Estimates from a network trained on simulations for known or invented materials (not calculations).

MgSn2O5 (space group Cmcm), interstitial H, in the growth that favours it most by ML-r2SCAN with HSE06 band edges (remark: further charges may be stable) => midgap formation energy -0.5 eV
SrCa2CdS4 (space group No. 65), Cs_Ca defect by an ML model of the study of a defect (r2SCAN, against HSE06's band edges, with one trapped carrier's self-interaction removed) (remark: further charges may be stable) => formation energy of the defect with the Fermi level at mid-gap, under growth conditions that favour it 1.6 eV
Cu2CdGeSe2S2 (space group No. 42), Ni_Cu defect, growth conditions giving the lowest defect formation energy by ML-r2SCAN with HSE06 band edges (remark: further charges may be stable) => midgap formation energy 0.6 eV
RhBiSe (space group No. 198), Pd_Se defect, growth conditions giving the lowest defect formation energy by ML-r2SCAN with HSE06 band edges (remark: further charges may be stable) => midgap formation energy 1.6 eV